Properties predicted by machine learning (not calculations)

monolayer h-BN on TiN(100) | ML-r²SCAN+rVV10 with HSE06 band edges (remark: this method failed a lab check) | n-type Schottky barrier height: 1.30 eV
monolayer h-BN on In(101) | ML-r²SCAN+rVV10 with HSE06 band edges (remark: this method failed a lab check) | n-type Schottky barrier height: 2.52 eV
antimonene monolayer/Zn(0001) | ML-r²SCAN+rVV10 with HSE06 band edges (remark: this method failed a lab check) | n-type Schottky barrier height: 0.71 eV
PtTe<sub>2</sub> monolayer/ZrSiSe | ML-r²SCAN+rVV10 with HSE06 band edges (remark: this method failed a lab check) | n-type Schottky barrier height: 0.92 eV
PbI<sub>2</sub> monolayer/Pd(111) | ML-r²SCAN+rVV10 with HSE06 band edges (remark: this method failed a lab check) | n-type Schottky barrier height: 0.66 eV
SnSe<sub>2</sub> monolayer/RuO<sub>2</sub>(110) | ML-r²SCAN+rVV10 with HSE06 band edges (remark: this method failed a lab check) | n-type Schottky barrier height: 0.43 eV
monolayer GeSe on Ga(010) | ML-r²SCAN+rVV10 with HSE06 band edges (remark: this method failed a lab check) | n-type Schottky barrier height: 0.94 eV
SnS<sub>2</sub> monolayer/Sc(0001) | ML-r²SCAN+rVV10 with HSE06 band edges (remark: this method failed a lab check) | n-type Schottky barrier height: 0.87 eV
monolayer ZrNCl on PtTe | ML-r²SCAN+rVV10 with HSE06 band edges (remark: this method failed a lab check) | n-type Schottky barrier height: 0.29 eV
GeS monolayer/Pt(100) | ML-r²SCAN+rVV10 with HSE06 band edges (remark: this method failed a lab check) | n-type Schottky barrier height: 0.97 eV
GaS monolayer/TiC(100) | ML-r²SCAN+rVV10 with HSE06 band edges (remark: this method failed a lab check) | n-type Schottky barrier height: 0.73 eV
MoSe<sub>2</sub> monolayer/PdTe<sub>2</sub> | ML-r²SCAN+rVV10 with HSE06 band edges (remark: this method failed a lab check) | n-type Schottky barrier height: 0.92 eV
GeSe monolayer/IrTe<sub>2</sub> | ML-r²SCAN+rVV10 with HSE06 band edges (remark: this method failed a lab check) | n-type Schottky barrier height: 1.53 eV
α-In<sub>2</sub>Se<sub>3</sub> monolayer (tetrahedral In down)/ZrN(100) | ML-r²SCAN+rVV10 with HSE06 band edges (remark: this method failed a lab check) | n-type Schottky barrier height: -0.02 eV
PtS<sub>2</sub> monolayer/1T-TaS<sub>2</sub> | ML-r²SCAN+rVV10 with HSE06 band edges (remark: this method failed a lab check) | n-type Schottky barrier height: 0.96 eV
monolayer GaSe on Mo(100) | ML-r²SCAN+rVV10 with HSE06 band edges (remark: this method failed a lab check) | n-type Schottky barrier height: 1.61 eV